## LiCo2O4 (#1)
ML-r2SCAN+U results
mean electron effective mass: 8.4 m_e

## amorphous As21Ge13Ga7S59
ML-r2SCAN+D3 results
remark: a learned potential made the glass
estimated gap without tail states: 2.08 eV

## Eu2SnMoO6 (#140), (100)-oriented surface
ML-RPBE results
adsorption energy of H by RPBE: -0.51 eV

## Ba2Ca3Au2 (#12)
ML-r²SCAN results
bulk modulus: 21.4 GPa